Estimated by a model fitted to DFT

At the estimated HSE06 level, an extra Co atom between lattice sites paired with one Fe atom in an interstitial position at nearest-neighbour distance in germanium shows a Fermi-level-dependent binding energy at the valence band's top of -0.07 eV.
At the ML-HSE06 level, the nearest-neighbour configuration of Mg on the Cd sublattice and the Sr-on-Cd substitution in zinc-blende CdTe shows a binding energy (positive if they attract) (Fermi level at mid-gap) of 0.05 eV.
At the ML-predicted HSE06 level, the Fe_In-S_P complex in zinc-blende InP [F-43m] shows a charge-conserving binding energy for Fe_In(0) + S_P(+1) → Fe_In–S_P(+1) of 0.12 eV.
According to ML-estimated HSE06, one Se atom in place of a host O atom next to the Co_i defect in monoclinic ZrO2 [P21/c] has a binding energy (positive if they attract) (Fermi level at the host's own trapped hole's level) of -1.62 eV.
According to ML-estimated DFT-HSE06, Ta on Hf's site next to interstitial vanadium (V, which isn't a vacancy) in HfO2 [Pca21] has a pair binding energy (Ta$_\text{Hf}$′′′ + vanadium$_\text{i}$′′ → (Ta$_\text{Hf}$–vanadium$_\text{i}$)′′′′′, isolated defects minus complex) of 0.65 eV.
According to surrogate HSE06, a single Na atom replacing Sn immediately neighbouring the Li_Sn substitutional defect in rutile SnO2 has a complex binding energy, Li_Sn(+1) + Na_Sn(0) → Li_Sn–Na_Sn(+1) of 2.33 eV.
At the ML-estimated HSE06 level, zinc at an indium site next to interstitial chlorine in bixbyite In2O3 shows a Fermi-level-dependent binding energy at the conduction band's bottom of 0.93 eV.
At the surrogate HSE06 level, the first-neighbour pair formed by the F_i defect and O at an interstitial site in monoclinic Ga2O3 shows a charge-neutral pair binding energy of 1.11 eV.